Estimates, from a fitted model

For each compound: ML-estimated band gap [eV]; ML-estimated isotropic shear modulus [GPa]; ML-estimated θ_D [kelvin]; ML-estimated temperature of fusion [K]; ML-estimated formation enthalpy [eV/at.]
Ga0.06Au1.94O3: 1.79, 41.0, 260, 1061, -0.12
RbCd(BiO2)3: 2.69, 22.6, 210, 1125, -1.3
AsBa2S5Sb: 1.95, 17.0, 220, 1118, -1.2
Tb(TlTe)3: 0.71, 13.7, 130, 1053, -0.73
Ca3LaAs3: 0.83, 33.1, 290, 1859, -1.4
Ge0.06Pb0.8Se0.94Te0.2: 0.40, 17.0, 160, 982, -0.41
BaO0.1H0.9Cl: 4.69, 17.7, 230, 1155, -2.0
Zr0.6Ti0.4S3: 1.45, 26.8, 310, 1415, -1.5
EuEr0.99Al0.01CuS3: 1.93, 33.5, 270, 1529, -1.9
TeBr0.04I1.96: 1.46, 7.2, 110, 535, -0.10
SiTe4As2: 0.69, 21.4, 200, 753, -0.10
Ba0.9Sr0.1H10S2O8 (C2/c): 6.48, 10.7, 310, 549, -1.3
RbEuH2S2O9: 2.90, 19.1, 310, 855, -2.0
BaTiS2.88Se0.12: 0.32, 28.2, 290, 1504, -1.9
Br6Ca4O0.02Se0.98: 4.74, 13.7, 200, 1058, -2.3
MnEr2Se4: 2.08, 21.9, 210, 1751, -1.7